* triclinic Ga6Te5Se in P1, #1, neutral Va_Ga, Ga-rich: ML-r²SCAN+rVV10 E_f 1.51 eV
* hexagonal NbRu3 in P-6m2, #187, neutral Va_Nb, Nb-rich: ML-DFT (r2SCAN) E_f 2.62 eV
* tetragonal Pb3Sn in P4/mmm, #123, neutral Va_Pb, Pb-rich: ML-DFT (r2SCAN) E_f 0.39 eV
* LaY10B3Se8 in Cmcm, neutral B vacancy, B-rich: ML-DFT (r2SCAN) E_f 1.20 eV
* NaVO3 in R-3, neutral O vacancy, O-rich: ML-r²SCAN+U E_f 3.37 eV
* monoclinic Na2NpTaN4 in P2/m, #10, neutral Va_N, N-rich: ML-DFT (r2SCAN) E_f 2.15 eV
* tetragonal TiPd6Sn in P4/mmm, #123, neutral Va_Ti, Ti-rich: ML-DFT (r2SCAN) E_f 3.21 eV
* Ca2NiH6 in P-1, neutral Ca vacancy, Ca-rich: ML-r²SCAN+rVV10 E_f 3.98 eV